compound	functional	remark	static relative permittivity
amorphous HfZrLaOxNy (Hf:Zr:La = 66:19:15, O:N = 68:32)	ML-r2SCAN	a learned potential made the glass	24.3